Estimates, from a fitted model

# ML-estimated melting point [kelvin]; ML-estimated polycrystalline bulk modulus [GPa]; ML-estimated volume per atom [Å³ per atom]; ML-estimated Debye temperature [K]; ML-estimated Young modulus [GPa]
Ni₃Si₀.₀₆Ge₀.₉₄O₅ = 1983 196 9.7 582 220
Ti₂Yb = 1356 64 22 230 68
C14H20MgF12Cs2O2 = 389 10.2 11.2 224 13
NaRh₂ = 1404 133 16.4 307 130
Ti0.99B0.2C0.3N0.51 = 2941 252 10.0 882 460
H₂S₃Si₂ = 472 11.0 21 243 20
B₂NaO₇Re = 883 34.9 12.3 345 60
Br₃CdK = 703 20.2 30 155 24